Task: estimate the ML-r²SCAN+rVV10 result for I4/mmm Ca4As2O(101) on F-43m AlP(110) (remark: this method failed a lab check).
Answer: work of separation (WoS) 1.00 J/m^2

Q: What does an ML model of a dielectric-dependent hybrid with spin–orbit coupling give for the LaAl$_{0.5}$Sc$_{0.5}$O$_{3}$/KNbO$_{3}$ heterojunction (substrate: SrTiO$_{3}$(001)) (remark: this method failed a lab check)?
A: The conduction band lineup (KNbO$_{3}$ measured from LaAl$_{0.5}$Sc$_{0.5}$O$_{3}$) is -3.50 eV.

Q: What does ML-HSE give for an interstitial H atom in monoclinic TlPb$_{2}$LaSe$_{4}$ (space group P2/m) (remark: further charges may be stable)?
A: The (+1/0) charge transition level above the VBM is 0.55 eV.

Q: What does ML-r²SCAN+U give for triclinic Fe$_{2}$Ti$_{2}$O$_{7}$ (space group P$\bar{1}$)?
A: The m$_{h}$* is 6.1 m₀.

Q: What does ML-r²SCAN give for monoclinic MgH$_{18}$C$_{16}$N$_{4}$ (space group Cc) (temperature: 300)?
A: The isotopically pure average lattice thermal conductivity at 300 K (r2SCAN, BTE) is 1.34 W/m-K.

Q: What does an ML model of a dielectric-dependent hybrid with spin–orbit coupling give for SrHf0.5Ti0.5O3/AgNb0.75Sb0.25O3 on KTaO3(001) (remark: this method failed a lab check)?
A: The conduction band lineup (AgNb$_{0.75}$Sb$_{0.25}$O$_{3}$ measured from SrHf$_{0.5}$Ti$_{0.5}$O$_{3}$) is -1.48 eV.

Q: What does ML-r²SCAN give for the hexagonal YZr$_{3}$N$_{4}$ (10$\bar{1}$0) surface (space group P6$_{3}$mc)?
A: The surface energy γ is 1.85 J/m^2.

Q: What does ML-r²SCAN give for the In_Al + Al_In antisite pair in orthorhombic YAlIn$_{2}$ (space group Immm) (charge: 0)?
A: The antisite pair formation energy (nearby sites) is 0.19 eV.

Task: estimate the ML-r²SCAN+rVV10 result for tetragonal MgRuGe (space group P4/nmm).
Answer: modulus of rigidity (G) 54 GPa

Task: estimate the ML-r²SCAN+U result for the triclinic Fe$_{4}$O$_{3}$(PO$_{4}$)$_{2}$ (1$\bar{1}$1) surface (space group P$\bar{1}$) (from the bulk band edges).
Answer: ionisation energy 7.72 eV

Task: estimate the ML-r²SCAN result for SiSn15Ge2S32O4 (space group P4/mmm).
Answer: CBM effective mass 0.275 m₀

Task: estimate the ML-r²SCAN+rVV10 result for the rhombohedral NiS (11$\bar{2}$0)/tetragonal Zr$_{3}$GeO$_{8}$ (101) interface (remark: this method failed a lab check).
Answer: work of separation (WoS) 0.96 J/m^2

Q: What does ML-r²SCAN give for a solid solution of nickel in iridium at a temperature of 800 K?
A: The grain boundary segregation free energy is -0.22 eV.

Q: What does ML-r²SCAN+rVV10 give for triclinic Mg$_{2}$Mn$_{2}$SiHg$_{2}$Se$_{8}$ (space group P$\bar{1}$) (remark: without LO-TO splitting)?
A: The ω$_{max}$(Γ) is 407 1/cm.

Task: estimate the ML-r²SCAN result for a neutral vacant Rh site in cubic BaRh (space group Pm$\bar{3}$m) (Rh-rich).
Answer: energy of formation -0.22 eV

Q: What does ML-r²SCAN+rVV10 give for a Bi (0001)/Sr-terminated cubic perovskite-type SrMoO$_{3}$ (001) stack (remark: this method failed a lab check)?
A: The interfacial cleavage energy is 0.70 J/m^2.

Task: estimate the ML-r²SCAN result for GeSi2Se6 (space group C2/c).
Answer: ε(0) 9.3

Task: estimate the ML-r²SCAN result for a single silicon impurity atom in body-centered cubic Mo.
Answer: heat of solution ΔH$_{sol}$ from the pure element -0.54 eV

Q: What does ML-r²SCAN+rVV10 give for Cs9AsTe3 (space group P2/m)?
A: The modulus of rigidity (G) is 4.71 GPa.

Task: estimate the ML-r²SCAN result for the (010) surface of Sr2As7I (space group P21/m).
Answer: surface energy γ 0.27 J/m^2

Task: estimate the ML-r²SCAN+rVV10 with HSE06 band edges result for tetragonal NbP (103)/orthorhombic Ca$_{2}$Ge (011) (remark: this method failed a lab check).
Answer: electron injection barrier 0.55 eV

Task: estimate the ML-r²SCAN result for the (001) surface of Nb10Bi3P6N4 (space group Immm).
Answer: meta-GGA (r2SCAN) adsorption energy for *H 0.09 eV

Q: What does ML-HSE give for tetragonal Cs$_{3}$SnF$_{7}$ (space group P4/mbm)?
A: The estimated electronic band gap is 6.34 eV.

Q: What does ML-r²SCAN with HSE06 band edges give for the interface between Zr$_{2}$Pd and ZnSe (110) (remark: this method failed a lab check)?
A: The electron injection barrier is 0.51 eV.